These calculated values have been blurred a little, so none is exact.

The approximate PBE0 prediction for the transition level above valence band (+2/0) of a Ge-for-Al substitution adjacent to a Ge-for-Al substitution in α-Al2O3 is 5.32 eV.
Our approximate HSE06 hybrid DFT estimate of the metastable transition level below conduction band (-1/-2) for N on O's site next to interstitial H in cubic Sc2O3 (Ia-3) is about 1.83 eV.
The approximate HSE06 hybrid DFT number for the binding energy (positive if they attract) (between neutral defects) of an Al-for-Ge substitution adjacent to a missing O atom in rutile GeO2 (P42/mnm) is about 3.0 eV.
Property: electron barrier; system: CdTe (100) contacted by CaTi2O4 (001) (remark: this method failed a lab check: a barrier's change between two metals on one substrate); approximate r2SCAN+rVV10 with HSE06 band edges value: about -0.3 eV.
Method: approximate r2SCAN+rVV10 with HSE06 band edges; property: conduction offset (film less substrate); structure: the BaSrTi2O6 (100) [perovskite (110)]/Rb3AuO (110) heterojunction; value: -0.43 eV.
The approximate r2SCAN meta-GGA functional places the migration barrier (in all three dimensions) for Co_i migration in cuprite Cu2O (1+ charge state, unpaired electrons: 2) (remark: The search reached its limit of time before it had tried every likely hop, so a lower path is likelier than usual) at 0.5 eV.
Q: What is the approximate r2SCAN+rVV10 with HSE06 band edges hole barrier for Ca2Si (001) contacted by Mg (10-11) (remark: this method failed a lab check: a barrier's change between two metals on one substrate)? A: about 0.37 eV.
With the approximate HSE06 + SOC functional, the hole barrier from the first layer into the second for Si0.375Ge0.53125Sn0.09375/Ge on Ge(001) works out to 0.12 eV.
Question: For a C-for-O substitution adjacent to H at an interstitial site in m-ZrO2, what is the metastable transition level above valence band (+3/+2) in approximate HSE06 hybrid DFT? Answer: about 2.47 eV.
The approximate r2SCAN meta-GGA result for the upper bound on the migration barrier (in all three dimensions) of vacancy-assisted diffusion of substitutional Na on Be sites in wurtzite BeO (3- charge state) (remark: The guest and the vacancy have formal charges of one sign, so they may repel, and be kept together only by the definition) is 2.30 eV.
Question: For the Si0.5Ge0.5/Ge(001) interface (remark: the alloy is an ordered stand-in), what is the valence band offset (Si0.5Ge0.5 less Ge) in approximate r2SCAN meta-GGA? Answer: about -0.04 eV.
In the approximate r2SCAN meta-GGA description of a Ta3Os/a-Al2O3 gate stack (remark: a learned potential made the glass), the unrelaxed work of separation is 3.4 J/m².
Approximate HSE06 hybrid DFT puts the top of the highest hop in which the guest moves for vacancy-assisted diffusion of substitutional Ca on Zn sites in ZnO (2- charge state) at 0.36 eV.
For the transition level above valence band (+1/-1) of an In-for-Ga substitution adjacent to a missing As atom in GaAs, approximate r2SCAN meta-GGA yields 0.60 eV.
The table lists the approximate r2SCAN meta-GGA segregation energy (from the interior of Al0.25Ga0.75N) for the Al0.25Ga0.75N/GaN(0001) heterojunction with an interfacial Sb_N defect (0.71×10¹⁴ cm⁻²) as -0.4 eV.
According to approximate PBE0, the binding energy (positive if they attract) (F_O(+1) + Mg_Ga(0) → F_O–Mg_Ga(+1)) for a F-for-O substitution adjacent to a Mg-for-Ga substitution in monoclinic Ga2O3 equals about 0.66 eV.
The table lists the approximate HSE06 hybrid DFT binding energy (positive if they attract) (Al_Hf(-1) + W_Hf(-4) → Al_Hf–W_Hf(-5)) for an Al-for-Hf substitution adjacent to a W-for-Hf substitution in HfZrO4 (Pc, alloy with ordered site occupancy) (remark: some electrons of Al_Hf–W_Hf(-5) may be the host's own; Al_Hf–W_Hf(-5) may not be converged; some electrons of W_Hf(-4) may be the host's own) as about 0.0 eV.
Approximate r2SCAN+rVV10 with HSE06 band edges hole barrier from the lower sheet into the upper for a GeSe/WSe2 heterobilayer (remark: this method failed a lab check: barrier for holes): about -0.07 eV.
